# Neural-network predictions

cubic Zr$_{3}$WN$_{6}$(111) surface (Ia$\bar{3}$, #206), from the bulk band edges by ML-HSE06 → ionization energy 5.84 eV
NaSbO3 (Pm-3m), (111) surface, from the bulk band edges by ML-r2SCAN → ionization energy 6.92 eV
monoclinic Al$_{4}$GaGe$_{2}$O$_{9}$(011) surface (Pm, #6), from the bulk band edges by ML-r2SCAN → ionization energy 5.99 eV
Nb2PSe10 (P21212), (010) surface, from the bulk band edges by ML-HSE06 → ionization energy 5.92 eV
monoclinic Cs$_{5}$SnAs$_{2}$P(110) surface (P2$_{1}$/c, #14), from the bulk band edges by ML-HSE06 → ionization energy 2.14 eV
monoclinic NaY$_{4}$Cu$_{2}$AgO$_{8}$(001) surface (P2, #3), from the bulk band edges by ML-HSE06 → ionization energy 4.75 eV
ErYSeO6 (P312), (11-20) surface, from the bulk band edges by ML-HSE06 (remark: 4f levels left out) → ionization energy 8.07 eV
CuVO3 (R3c), (11-20) surface, from the bulk band edges by ML-HSE06 → ionization energy 6.66 eV
orthorhombic Ba$_{3}$NbP$_{3}$S(010) surface (Pnma, #62), from the bulk band edges by ML-r²SCAN+rVV10 → ionization energy 3.38 eV
orthorhombic ZnBe$_{2}$S$_{3}$(111) surface (Fdd2, #43), from the bulk band edges by ML-r2SCAN → ionization energy 6.49 eV
tetragonal Mg$_{2}$Zn$_{3}$As$_{2}$O$_{2}$(101) surface (I4/mmm, #139), from the bulk band edges by ML-r2SCAN → ionization energy 4.00 eV
RbIrS2 (R-3m), (0001) surface, from the bulk band edges by ML-HSE06 → ionization energy 1.82 eV